Predictions of a model fitted to DFT (not simulated directly)

We ran ML-r2SCAN on Mn3Ba4BTe2O16 (No. 2) and found that its bulk modulus B_0 is 90 GPa.
We ran ML-r2SCAN+rVV10 with HSE06 band edges on Cd(0001)/fluorite-structured BaF2(110) and found that its Schottky barrier to the conduction band is 3.46 eV.